# Neural-network predictions

When a film of tetragonal Mn2Au(103) on cubic InP(100) is calculated with ML-r2SCAN+rVV10 (remark: this method failed a lab check), the work of separation W_sep is 2.12 J/m^2.

We ran ML-r2SCAN+rVV10 on a film of tetragonal BaTiO3(110) on hexagonal MoTe2(0001) (remark: this method failed a lab check) and found that its work of separation W_sep is 0.35 J/m^2.

When a film of TiO2(110) (P4_2/mnm) on tetragonal Sr2TiO4(001) is calculated with ML-r2SCAN+rVV10 (remark: this method failed a lab check), the work of separation W_sep is 0.73 J/m^2.

When a film of cubic PbSe(100) on rhombohedral KHoS2(10-14) is calculated with ML-r2SCAN+rVV10 (remark: this method failed a lab check), the work of separation W_sep is 0.65 J/m^2.